Neural-network predictions for known or invented materials (not first-principles results):

When an As dopant on a Te site (As_Te) in ordered CuIn0.5Ga0.5TeSe [C2, #5] is calculated with ML-DD-RSH-CAM (remark: further charges may be stable), the transition level ε(0/-) measured from the VBM is 0.17 eV.
We ran ML-DD-RSH-CAM on C on P's site in Zn2Si2AsP3 [C2] (remark: further charges may be stable) and found that its transition level ε(0/-) measured from the VBM is 0.02 eV.
When a Pd dopant on a Zn site (Pd_Zn) in ZnBeTe2 [Pmn21, #31] is calculated with ML-DD-RSH-CAM (remark: further charges may be stable), the transition level ε(0/-) measured from the VBM is 1.13 eV.
When Co on In's site in BiInS3 [P21/m] is calculated with ML-r2SCAN+rVV10 with HSE06 band edges (remark: further charges may be stable), the transition level ε(0/-) measured from the VBM is 0.96 eV.
We ran ML-r2SCAN with HSE06 band edges on interstitial H in CuScO2 [P63/mmc] (remark: further charges may be stable) and found that its transition level ε(0/-) measured from the VBM is 2.04 eV.
We ran ML-r2SCAN+rVV10 with HSE06 band edges on a P dopant on a S site (P_S) in GeS2 (germanium disulfide) [P21/c, #14] (remark: further charges may be stable) and found that its transition level ε(0/-) measured from the VBM is 1.96 eV.
We ran ML-r2SCAN+rVV10 with HSE06 band edges on O on As's site in LaAs2 [P21/c] (remark: further charges may be stable) and found that its transition level ε(0/-) measured from the VBM is 0.00 eV.
We ran ML-r2SCAN+rVV10 with HSE06 band edges on Li on Mg's site in HgMg3Se4 [Pmn21] (remark: further charges may be stable) and found that its transition level ε(0/-) measured from the VBM is 0.64 eV.
When a vacant N site (Va_N) in C5H5AgClN3O3 [P21212, #18] is calculated with ML-HSE (remark: further charges may be stable), the transition level ε(0/-) measured from the VBM is 2.49 eV.
We ran ML-DD-RSH-CAM on antisite Sb on the In sublattice (Sb_In) in InGa2Sb3 [Cc, #9] (remark: further charges may be stable) and found that its transition level ε(0/-) measured from the VBM is 0.99 eV.
We ran ML-r2SCAN with HSE06 band edges on antisite O on the Br sublattice (O_Br) in AlMoO4Br [C2/m, #12] (remark: further charges may be stable) and found that its transition level ε(0/-) measured from the VBM is 1.69 eV.
When N on S's site in Ag3AsS4 [Pmn21] is calculated with ML-r2SCAN with HSE06 band edges (remark: further charges may be stable), the transition level ε(0/-) measured from the VBM is 0.59 eV.